Machine-learning estimates, not calculations

[estimated HSE06] monoclinic HfO2 (P21/c), nearest-neighbor pair of an extra, interstitial N atom and a Li_i interstitial (remark: shallow levels aren't counted): CBM-referenced depth of ε(0/-2) = 2.26 eV
[estimated HSE06] wurtzite AlN, As on N's site next to Mg on Al's site: pair binding energy (As_N(+2) + Mg_Al(0) → As_N–Mg_Al(+2)) = 2.02 eV